Crystal & Theory & Remark & Electron barrier from the first layer into the second [eV] \\
\hline
NaSbO3/NaTa0.25Sb0.75O3 on NdGaO3(001) & an ML model of a dielectric-dependent hybrid+SOC & this method failed a lab check & 1.05 \\
junction between La$_{0.5}$Bi$_{0.5}$ScO$_3$ and PbTiO$_3$ (substrate: NdGaO$_3$(001)) & an ML model of a dielectric-dependent hybrid+SOC & this method failed a lab check & -1.21 \\
junction between LaScO$_3$ and CaSnO$_3$ (substrate: PrScO$_3$(001)) & an ML model of a dielectric-dependent hybrid+SOC & this method failed a lab check & -2.33 \\
junction between Sr$_{0.5}$Pb$_{0.5}$Sn$_{0.75}$Ti$_{0.25}$O$_3$ and LaScO$_3$ (substrate: BiAlO$_3$(001)) & an ML model of a dielectric-dependent hybrid+SOC & this method failed a lab check & 1.55 \\
junction between La$_{0.5}$Y$_{0.5}$Al$_{0.75}$Sc$_{0.25}$O$_3$ and NaSbO$_3$ (substrate: SrTiO$_3$(001)) & an ML model of a dielectric-dependent hybrid+SOC & this method failed a lab check & -4.04 \\
junction between K$_{0.5}$Ag$_{0.5}$Ta$_{0.5}$Nb$_{0.5}$O$_3$ and Sr$_{0.5}$Pb$_{0.5}$TiO$_3$ (substrate: Ba$_{0.5}$Ca$_{0.5}$Hf$_{0.5}$Ti$_{0.5}$O$_3$(001)) & an ML model of a dielectric-dependent hybrid+SOC & this method failed a lab check & 0.24 \\
junction between LaAl$_{0.5}$In$_{0.5}$O$_3$ and Ba$_{0.5}$Sr$_{0.5}$Zr$_{0.75}$Sn$_{0.25}$O$_3$ (substrate: NdScO$_3$(001)) & an ML model of a dielectric-dependent hybrid+SOC & this method failed a lab check & -0.62 \\
junction between Sr$_{0.5}$Pb$_{0.5}$Zr$_{0.75}$Ti$_{0.25}$O$_3$ and PbSn$_{0.5}$Ti$_{0.5}$O$_3$ (substrate: Sr$_{0.5}$Pb$_{0.5}$Zr$_{0.75}$Ti$_{0.25}$O$_3$(001)) & an ML model of a dielectric-dependent hybrid+SOC & this method failed a lab check & -0.36 \\
CaSnO3/BiAlO3 on BiAlO3(001) & an ML model of a dielectric-dependent hybrid+SOC & this method failed a lab check & -0.86 \\
junction between La$_{0.5}$Bi$_{0.5}$LuO$_3$ and LaSc$_{0.25}$In$_{0.75}$O$_3$ (substrate: Sr$_{0.5}$Pb$_{0.5}$ZrO$_3$(001)) & an ML model of a dielectric-dependent hybrid+SOC & this method failed a lab check & 0.80 \\
β-Al0.5In0.5GaO3/β-In0.25Ga1.75O3 on β-Al1.5Ga0.5O3(−201) & an ML model of a dielectric-dependent hybrid+SOC & this method failed a lab check & -0.08 \\
junction between LaLuO$_3$ and La$_{0.5}$Y$_{0.5}$ScO$_3$ (substrate: PbHfO$_3$(001)) & an ML model of a dielectric-dependent hybrid+SOC & this method failed a lab check & -0.85 \\
junction between La$_{0.5}$Y$_{0.5}$ScO$_3$ and LaAlO$_3$ (substrate: PrScO$_3$(001)) & an ML model of a dielectric-dependent hybrid+SOC & this method failed a lab check & -0.90 \\
junction between β-Ga$_2$O$_3$ and β-(Al$_{0.625}$Ga$_{0.375}$)$_2$O$_3$ (substrate: β-Ga$_2$O$_3$($\bar{2}$01)) & an ML model of a dielectric-dependent hybrid+SOC & this method failed a lab check & 1.03 \\
junction between KNbO$_3$ and PbHfO$_3$ (substrate: SrTiO$_3$(001)) & an ML model of a dielectric-dependent hybrid+SOC & this method failed a lab check & 0.96 \\
junction between β-Al$_2$S$_3$ and β-(Al$_{0.625}$Ga$_{0.375}$)$_2$O$_3$ (substrate: β-Al$_{0.25}$Ga$_{1.75}$O$_3$(010)) & an ML model of a dielectric-dependent hybrid+SOC & this method failed a lab check & 1.00 \\
junction between β-Al$_{1.25}$In$_{0.5}$Ga$_{0.25}$O$_3$ and β-Ga$_2$O$_3$ (substrate: β-AlIn$_{0.5}$Ga$_{0.5}$O$_3$(010)) & an ML model of a dielectric-dependent hybrid+SOC & this method failed a lab check & -0.44 \\
junction between Ba$_{0.5}$Pb$_{0.5}$SnO$_3$ and Ba$_{0.5}$Ca$_{0.5}$SnO$_3$ (substrate: PrScO$_3$(001)) & an ML model of a dielectric-dependent hybrid+SOC & this method failed a lab check & 0.21 \\
junction between SrHf$_{0.25}$Sn$_{0.75}$O$_3$ and PbHfO$_3$ (substrate: NdGaO$_3$(001)) & an ML model of a dielectric-dependent hybrid+SOC & this method failed a lab check & -1.00 \\
junction between SrZr$_{0.75}$Sn$_{0.25}$O$_3$ and AgNbO$_3$ (substrate: CaZrO$_3$(001)) & an ML model of a dielectric-dependent hybrid+SOC & this method failed a lab check & -2.76 \\
SrHfO3/SrZr0.25Ti0.75O3 on KTaO3(001) & an ML model of a dielectric-dependent hybrid+SOC & this method failed a lab check & -2.15 \\
junction between LaAl$_{0.75}$Lu$_{0.25}$O$_3$ and BiAlO$_3$ (substrate: KSbO$_3$(001)) & an ML model of a dielectric-dependent hybrid+SOC & this method failed a lab check & -2.64 \\
junction between BiScO$_3$ and BaSnO$_3$ (substrate: BaSnO$_3$(001)) & an ML model of a dielectric-dependent hybrid+SOC & this method failed a lab check & -1.48 \\
junction between β-Al$_{0.75}$In$_{0.25}$GaO$_3$ and β-Al$_{0.75}$In$_{0.5}$Ga$_{0.75}$O$_3$ (substrate: β-Al$_{1.25}$Ga$_{0.75}$O$_3$($\bar{2}$01)) & an ML model of a dielectric-dependent hybrid+SOC & this method failed a lab check & -0.39 \\
CaSnO3/KSbO3 on Ba0.5Pb0.5HfO3(001) & an ML model of a dielectric-dependent hybrid+SOC & this method failed a lab check & -2.61 \\
junction between β-AlGaO$_3$ and β-AlIn$_{0.25}$Ga$_{0.75}$O$_3$ (substrate: β-Ga$_2$O$_3$(010)) & an ML model of a dielectric-dependent hybrid+SOC & this method failed a lab check & -0.47 \\
Ba0.5Pb0.5ZrO3/Ba0.5Pb0.5SnO3 on Ba0.5Pb0.5Hf0.75Ge0.25O3(001) & an ML model of a dielectric-dependent hybrid+SOC & this method failed a lab check & -1.90 \\
SrZr0.5Hf0.5O3/SrHfO3 on BiLuO3(001) & an ML model of a dielectric-dependent hybrid+SOC & this method failed a lab check & 0.22 \\
junction between β-Al$_{1.5}$In$_{0.25}$Ga$_{0.25}$O$_3$ and β-Al$_{1.25}$In$_{0.5}$Ga$_{0.25}$O$_3$ (substrate: β-Al$_{0.5}$Ga$_{1.5}$O$_3$(001)) & an ML model of a dielectric-dependent hybrid+SOC & this method failed a lab check & -0.48 \\
junction between BaZr$_{0.5}$Ti$_{0.5}$O$_3$ and KTa$_{0.5}$Nb$_{0.5}$O$_3$ (substrate: SrTiO$_3$(001)) & an ML model of a dielectric-dependent hybrid+SOC & this method failed a lab check & -0.91 \\
junction between BaHf$_{0.5}$Ge$_{0.5}$O$_3$ and SrSn$_{0.5}$Ti$_{0.5}$O$_3$ (substrate: GdScO$_3$(001)) & an ML model of a dielectric-dependent hybrid+SOC & this method failed a lab check & -1.15 \\
junction between β-Ga$_2$O$_3$ and β-(Al$_{0.75}$Ga$_{0.25}$)$_2$O$_3$ (substrate: β-Al$_{0.75}$Ga$_{1.25}$O$_3$($\bar{2}$01)) & an ML model of a dielectric-dependent hybrid+SOC & this method failed a lab check & 1.26 \\